At the ML-r²SCAN level, monoclinic NaBN2H6 in P21/c shows a me* of 1.01 m0.